Estimated by a model fitted to DFT

| compound | method | remark | work of separation [J/m²] |
|---|---|---|---|
| V3Ge(110) grown on LaMg3(111) | estimated r2SCAN+rVV10 | - | 2.84 |
| In(101) on a LiAlO2(100) (γ-LiAlO2 structure) substrate | estimated r2SCAN+rVV10 | this method failed a lab check: a work of adhesion's change between two substrates | 0.36 |